Machine-learning estimates, not calculations

crystal & symmetry & case & method & remark & result \\
\hline
diamond cubic Si & Fd-3m & Cl on Si's site next to interstitial Co & ML-DFT-HSE06 & shallow levels aren't counted & (+2/+1) double donor level above the valence band 0.38 eV \\
α-Al2O3 & R-3c & Ca on Al's site next to Fe on Al's site & estimated DFT-HSE06 & shallow levels aren't counted & (0/-1) acceptor level above the valence band 1.76 eV \\
zinc-blende GaAs & - & nearest-neighbor $\mathrm{Ga_{As}}$–$\mathrm{W_{Ga}}$ pair & estimated DFT-HSE06 & shallow levels aren't counted & (+1/0) donor level above the valence band 0.82 eV \\
zinc-blende SiGe & F-43m, No. 216 & nearest-neighbor $\mathrm{Ga_{Si}}$–$\mathrm{Mn_{i}}$ pair, ordered alloy phase & ML-DFT-HSE06 & shallow levels aren't counted & (+1/0) donor level above the valence band 0.57 eV \\
monoclinic ZrO2 & P21/c & Mo on Zr's site next to Ta on Zr's site & estimated DFT-HSE06 & shallow levels aren't counted & (+3/+2) triple donor level above the valence band 2.59 eV \\
InGaZnO4 & P2/m & Nb on In's site next to interstitial N, an ordered alloy & surrogate DFT-HSE06 & shallow levels aren't counted & (+4/+3) transition level above the valence band 0.28 eV \\
w-AlN & - & nearest-neighbor $\mathrm{Sn_{Al}}$–$\mathrm{H_{i}}$ pair & estimated DFT-HSE06 & shallow levels aren't counted & (+2/0) transition level above the valence band 2.44 eV \\
wurtzite ZnO & P6$_3$mc, No. 186 & nearest-neighbor $\mathrm{P_{O}}$–$\mathrm{N_{i}}$ pair & estimated DFT-HSE06 & shallow levels aren't counted & (+4/+3) transition level above the valence band 0.41 eV \\
low quartz (SiO$_2$) & - & nearest-neighbor $\mathrm{As_{O}}$–$\mathrm{Sn_{Si}}$ pair & ML-estimated DFT-HSE06 & shallow levels aren't counted & (+1/0) donor level above the valence band 2.79 eV \\
monoclinic HfO2 & P21/c & Ba on Hf's site next to interstitial N & ML-predicted DFT-HSE06 & shallow levels aren't counted & (-3/-5) transition level above the valence band 4.17 eV \\
rhombohedral LaAlO3 & R-3c & S on O's site next to interstitial H & ML-estimated DFT-HSE06 & shallow levels aren't counted & (+1/-1) transition level above the valence band 4.32 eV \\
3C-SiC & - & nearest-neighbor $\mathrm{B_{C}}$–$\mathrm{Zn_{Si}}$ pair & estimated DFT-HSE06 & shallow levels aren't counted & (0/-1) acceptor level above the valence band 0.54 eV \\
diamond-cubic Ge & - & nearest-neighbor $\mathrm{S_{Ge}}$–$\mathrm{Fe_{i}}$ pair & ML-predicted DFT-HSE06 & shallow levels aren't counted & (+1/0) donor level above the valence band 0.51 eV \\
rock-salt MgO & - & nearest-neighbor $\mathrm{In_{Mg}}$–$\mathrm{Li_{i}}$ pair & surrogate DFT-HSE06 & shallow levels aren't counted & (+1/0) donor level above the valence band 6.14 eV \\
ZrSiO$_4$ & I4$_1$/amd, No. 141 & nearest-neighbor $\mathrm{Sc_{Si}}$–$\mathrm{Zr_{i}}$ pair & estimated DFT-HSE06 & shallow levels aren't counted & (-1/-2) double acceptor level above the valence band 6.28 eV \\
rutile TiO2 & P42/mnm & B on Ti's site next to S on O's site & ML-estimated DFT-HSE06 & shallow levels aren't counted & (+1/-1) transition level above the valence band 1.76 eV \\
cassiterite (SnO2) & - & Re on Sn's site next to interstitial H & ML-predicted DFT-HSE06 & shallow levels aren't counted & (+3/+2) triple donor level above the valence band 1.88 eV \\
α-BeO & - & nearest-neighbor $\mathrm{In_{Be}}$–$\mathrm{N_{O}}$ pair & ML-DFT-HSE06 & shallow levels aren't counted & (+2/+1) double donor level above the valence band 0.56 eV \\
CaF$_2$ & Fm-3m, No. 225 & nearest-neighbor $\mathrm{C_{F}}$–$\mathrm{P_{F}}$ pair & surrogate DFT-HSE06 & shallow levels aren't counted & (-3/-4) transition level above the valence band 7.93 eV \\
C-type Y$_2$O$_3$ & - & nearest-neighbor $\mathrm{Si_{Y}}$–$\mathrm{Ta_{Y}}$ pair & surrogate DFT-HSE06 & shallow levels aren't counted & (+1/0) donor level above the valence band 4.45 eV \\
CuAu-type InGaAs$_2$ & - & nearest-neighbor $\mathrm{C_{As}}$–$\mathrm{Mg_{Ga}}$ pair, ordered alloy phase & ML-predicted DFT-HSE06 & shallow levels aren't counted & (-1/-2) double acceptor level above the valence band 0.18 eV \\
c-BN & - & nearest-neighbor $\mathrm{Mg_{B}}$–$\mathrm{V_{B}}$ pair & ML-DFT-HSE06 & shallow levels aren't counted & (0/-1) acceptor level above the valence band 1.69 eV \\
3C-GaP & - & nearest-neighbor $\mathrm{C_{Ga}}$–$\mathrm{Ni_{Ga}}$ pair & ML-DFT-HSE06 & shallow levels aren't counted & (0/-1) acceptor level above the valence band 1.89 eV \\
α-SnO & P4/nmm & Cd on Sn's site next to K on Sn's site & ML-DFT-HSE06 & shallow levels aren't counted & (0/-1) acceptor level above the valence band 0.2 eV \\
bixbyite In2O3 & Ia-3 & Ba on In's site next to interstitial F & surrogate DFT-HSE06 & shallow levels aren't counted & (-1/-2) double acceptor level above the valence band 1.42 eV \\
HfZrO$_4$ & Pc, No. 7 & nearest-neighbor $\mathrm{Sb_{Hf}}$–$\mathrm{Ti_{Hf}}$ pair, ordered alloy phase & ML-estimated DFT-HSE06 & shallow levels aren't counted & (+2/+1) double donor level above the valence band 0.41 eV \\
rutile GeO$_2$ & - & nearest-neighbor $\mathrm{B_{Ge}}$–$\mathrm{Na_{Ge}}$ pair & ML-predicted DFT-HSE06 & shallow levels aren't counted & (-1/-2) double acceptor level above the valence band 1.33 eV \\
C & Fd-3m & vacancy of C next to interstitial Cu & ML-estimated DFT-HSE06 & shallow levels aren't counted & (+1/0) donor level above the valence band 0.71 eV \\
Si$_2$N$_2$O & Cmc2$_1$, No. 36 & nearest-neighbor $\mathrm{Mn_{Si}}$–$\mathrm{P_{Si}}$ pair & estimated DFT-HSE06 & shallow levels aren't counted & (+1/0) donor level above the valence band 1.76 eV \\
cubic Sc$_2$O$_3$ & - & nearest-neighbor $\mathrm{P_{O}}$–$\mathrm{N_{i}}$ pair & surrogate DFT-HSE06 & shallow levels aren't counted & (0/-2) transition level above the valence band 3.75 eV \\
hexagonal La$_2$O$_3$ & - & nearest-neighbor $\mathrm{N_{O}}$–$\mathrm{Ti_{La}}$ pair & estimated DFT-HSE06 & shallow levels aren't counted & (+3/+2) triple donor level above the valence band 2.11 eV \\
beta-Ga2O3 & C2/m & C on Ga's site next to F on O's site & ML-DFT-HSE06 & shallow levels aren't counted & (+2/0) transition level above the valence band 3.95 eV \\